This document contains no calculations or measurements, only machine-learned estimates of what each named method would give. Some random noise has been added.

For reference, the estimated r²SCAN segregation energy per atom (most stable interface position minus a position inside the semiconductor) for an interstitial Fe atom placed at the CaGe (CrB type)-on-Si (110) interface (remark: an idealized interface) is -1.9 eV.
Based on estimated HSE06, the pair binding energy for neutral pair from neutral constituents (> 0 is attractive) for Br_C–F_i in 4H-SiC (No. 186) is estimated at about 3.1 eV.
Here the binding energy (positive if they attract) (between neutral defects) for a S dopant on an O site neighboring Ag at an interstitial site in Cu$_2$O (Pn-3m, No. 224) is given by estimated HSE06 as 0.3 eV.
Result for RuAl (110) deposited over Mg at a coverage of 0.83 ML on VC (001) (remark: this method has passed no lab check, and failed one on pairs that react), estimated r2SCAN+rVV10 level, relaxed adhesion energy (work per area to split the interface, minimized over which surface keeps the impurity): about 2.7 J m⁻².
When the Cr (110)/tungsten carbide-type TaN (10-10) stack with 10.5 atoms/nm² of B between the layers (remark: this method has passed no lab check, and failed one on pairs that react) is treated with estimated r2SCAN+rVV10, the work of separation is about 2.3 J m⁻².
Based on estimated HSE06, the complex binding energy (energy released on pairing) for neutral pair from neutral constituents for a defect pair of sulfur replacing oxygen and a zirconium interstitial defect (S(O)–Zr(i)) in zircon-type hafnium silicate is estimated at about 0.7 eV.
Estimated r2SCAN+rVV10 predicts the relaxed interfacial work of separation for the Cu (001)/Ta-terminated TaB<sub>2</sub> (0001) stack with 7.6 atoms of S per square nanometre between the layers (remark: this method has passed no lab check, and failed one on pairs that react) to be 1.2 J m⁻².
In the estimated HSE06 description of an Au atom occupying a Sn lattice site paired with a Mn atom occupying a Sn lattice site in rutile SnO2, the binding energy (neutral pair from neutral constituents, energy cost of separating the pair) is about 0.6 eV.
The value we adopt for the estimated r²SCAN segregation energy (minimum dopant energy over interface sites minus its energy within the semiconductor) of Ti at an interstitial site at the interface of Ge (001) with an overlayer of TaPd<sub>3</sub> (relaxed from COD 1523443) (remark: an idealized interface) is about -2.05 eV.
